ML estimates:

1. crystalline Nb3ScC4 on amorphous Al2O3: ML-r2SCAN (remark: a learned potential made the glass; this method failed a lab check) effective gate work function φm,eff 4.01 eV
2. Pm-3m YZn (110) on Pa-3 MgTe2 (110), lattice match 2: ML-r²SCAN+rVV10 with HSE06 band edges (remark: this method failed a lab check) n-type Schottky barrier height 0.50 eV
3. Ba4CePaCu4Te10 [C2/m]: ML-HSE06 predicted VBM–CBM gap 1.27 eV
4. RhTe2/1L-ZrNCl contact: ML-r²SCAN+rVV10 with HSE06 band edges (remark: this method failed a lab check) n-type Schottky barrier height 0.50 eV
5. K4Fe2O5 [P2_1/c], (0 0 1) facet, from the bulk band edges: ML-HSE06 valence band maximum below the vacuum level 4.23 eV
6. R-3m Ba2NF (10-14)/Fm-3m SrTe (100): ML-r²SCAN+rVV10 (remark: this method failed a lab check) work of separation W_sep 0.56 J/m²
7. Ba2SbInTe5 [Cmc21], Sb on Ba's site, in the growth that favours it most: ML-r²SCAN+rVV10 with HSE06 band edges (remark: further charges may be stable) energy of defect formation with the Fermi level at the gap centre 0.54 eV
8. melt-quenched amorphous Ti0.57Si0.43O2: ML-r²SCAN+rVV10 (remark: a learned potential made the glass) Young's modulus 79 GPa
9. Ta (110) coating on wolframite-structured MgWO4 (010): ML-r²SCAN+rVV10 with HSE06 band edges n-type Schottky barrier height 0.48 eV
10. Rh (111) coating on tugarinovite-structured WO2 (100): ML-r²SCAN+rVV10 (remark: this method failed a lab check) work of separation W_sep 2.28 J/m²
11. PdTe2/1L-InSe contact: ML-r²SCAN+rVV10 unrelaxed interfacial cleavage energy 0.28 J/m²
12. Sr3Al2In4Sn6 [Cmmm]: ML-r2SCAN compression modulus 41.7 GPa
13. Ge2H8N2O3 [Pna2_1]: ML-r²SCAN+rVV10 hole effective mass 3.5 mₑ
14. BaSr2Nb4O8Te [P2_1/m], (0 0 1) facet: ML-r2SCAN valence band maximum below the vacuum level 1.85 eV
15. MnTaNb2S6 [P1]: ML-r²SCAN+rVV10 compression modulus 84 GPa
16. YRh5 on Si(111): ML-r2SCAN interfacial energy σ -3.35 J/m²
17. AgCu2TaTe2S2 [P222]: ML-r2SCAN (remark: without LO-TO splitting) highest phonon wavenumber at q = 0 (without LO–TO splitting) 384 1/cm
18. Nb8AlBi7O32 [Amm2]: ML-r2SCAN compression modulus 106 GPa
19. LaCoNi4 [Cmmm], (1 1 0) facet: ML-r2SCAN surface energy per unit area 1.80 J/m²
20. Y4CoPt [C2/c]: ML-r2SCAN predicted VBM–CBM gap 0.00 eV
21. melt-quenched amorphous Si0.47Sr0.25Y0.15La0.13O1.61: ML-r2SCAN (remark: a learned potential made the glass) formation energy -3.31 eV/atom
22. La2Sb on diamond(001): ML-r²SCAN with HSE06 band edges (remark: this method failed a lab check) n-type Schottky barrier height 4.23 eV
23. Rh3Se8 on ZnS(110): ML-r2SCAN interfacial energy σ 0.93 J/m²
24. LiCd2AlS4 [Pmn2_1]: ML-r²SCAN, averaged at 300 K, over all directions average hole effective mass 1.43 mₑ